rhombohedral scandium carbodiimide in R-3c, rhombohedral, (01-12)-oriented surface, from the bulk band edges; ML-DFT (r2SCAN); ionization energy 7.00 eV
VBr2 homobilayer; ML-r2SCAN+rVV10 (remark: this method failed a lab check); work of adhesion 0.205 J m-2
ScGa2/zinc oxide (0001); ML-r2SCAN with HSE06 band edges (remark: this method failed a lab check); electron injection barrier -0.88 eV
amorphous Cu27Ge25Zr24Si24 oxide; ML-r2SCAN with HSE06's shift (remark: a learned potential made the glass; this method failed a lab check); predicted band gap energy by the Tauc method 4.67 eV
monoclinic CaAlSiO4F in C2/c, monoclinic; ML-hybrid DFT (HSE06); predicted electronic band gap 7.38 eV
monoclinic In4C2SeS in C2/c, monoclinic, C–S antisite pair, charge: 0; ML-DFT (r2SCAN); formation energy of a close antisite pair 3.04 eV
non-crystalline tantalum phosphorus oxide (P/(Ta+P) = 0.22); ML-r2SCAN+rVV10 (remark: a learned potential made the glass); Young's modulus E 80 GPa
monoclinic Sc4GaO3 in C2/m, monoclinic; ML-DFT (r2SCAN); bulk resistivity at room temperature 51 μΩ·cm
thorium monophosphide (100)/sodium bromide (100) interface; ML-r2SCAN+rVV10 (remark: this method failed a lab check); interfacial work of separation 0.48 J m-2
Zn impurity in Ir at T = 750 K; ML-DFT (r2SCAN); segregation free energy at grain boundaries (ΔF_seg) -0.31 eV
P16Li12As2O5 in P-1; ML-hybrid DFT (HSE06); predicted electronic band gap 1.93 eV
monoclinic Mg2Si2AsP3 in C2, monoclinic, Nb on the Si site, in the growth regime where the defect forms most readily; ML-r2SCAN with HSE06 band edges (remark: further charges may be stable); defect formation enthalpy with the Fermi energy at midgap 2.46 eV
BaAg5(0001)/lanthanum disilicate (001) Schottky contact; ML-r2SCAN+rVV10 with HSE06 band edges (remark: this method failed a lab check); electron injection barrier 2.51 eV
monoclinic Cd3Se2S in Cc, monoclinic, Pm on the Cd site; ML-hybrid DFT (HSE06) (remark: further charges may be stable; 4f levels left out); charge-state transition level (1+/0) referenced to the VBM 1.68 eV
amorphous La50Si44Ti6 oxide; an ML model of a learned potential; mass per unit volume 4.63 g/cc
monoclinic LiAlP2S6 in C2, monoclinic; ML-r2SCAN+rVV10; predicted electronic band gap 2.97 eV
orthorhombic MgWC2 in Pna21, orthorhombic; ML-DFT (r2SCAN); hole mass 1.06 m_0
CsRbCaBr4 in I4mm; ML-r2SCAN+rVV10; hole mass 3.4 m_0
monoclinic KLiYCl5 in C2/c, monoclinic; ML-r2SCAN and r2SCAN+rVV10; ε(0) 6.22
monoclinic Ag2Li3AuO4 in Cm, monoclinic; ML-DFT (r2SCAN); hole mass 1.91 m_0
yttrium scandate/strontium zirconate heterojunction, pseudomorphic on SrTiO3(001); an ML model of a dielectric-dependent hybrid + SOC (remark: this method failed a lab check); ΔEc (SrZrO3 relative to YScO3) -1.41 eV
PdCu3 on GaP(110); ML-r2SCAN with HSE06 band edges (remark: this method failed a lab check); electron injection barrier 1.29 eV
tetragonal Zn2GaAgSe2S2 in I-4, tetragonal; ML-G0W0 with spin-orbit coupling; predicted electronic band gap 2.30 eV
alumina covered by Ga3Mn; ML-DFT (r2SCAN) (remark: a learned potential made the glass; this method failed a lab check); Φm,eff 3.92 eV
cubic Mg3HgS4 in P-43m, cubic, neutral Hg vacancy, Hg-rich conditions; ML-DFT (r2SCAN); ΔEf 3.66 eV
(Gd,La)Ox-inserted amorphous SiO2/HfO2 at a cation dose of 3.6×10¹⁴ cm⁻² (50% Gd, 50% La); ML-DFT (r2SCAN) (remark: a learned potential made the glass; this method failed a lab check; the HfO2 is largely crystalline); ΔVth -0.561 V
triclinic HfBe2SiGe3N8 in P-1, triclinic; ML-r2SCAN, quasi-harmonic to first order; αV/3 at 300 K (r2SCAN) 3.2 ×10⁻⁶ K⁻¹
non-crystalline Zr0.49Al0.27Nb0.15Hf0.09Ox; ML-r2SCAN+rVV10 (remark: a learned potential made the glass); density (d) 5.30 g/cc
triclinic Li4Tl8IrRh3F24 in P-1, triclinic; ML-r2SCAN+rVV10; hole mass 12.9 m_0
tetragonal MgZnTe2 in P-4m2, tetragonal; ML-hybrid DFT (HSE06); predicted electronic band gap 2.56 eV
SrDy2O4 in Pccn; ML-r2SCAN0 (remark: without LO-TO splitting); highest phonon wavenumber at q = 0 (without LO–TO splitting) 645 1/cm
Ti3InN(100)/rubidium chloride (100) Schottky contact; ML-r2SCAN+rVV10 with HSE06 band edges (remark: this method failed a lab check); electron injection barrier 0.96 eV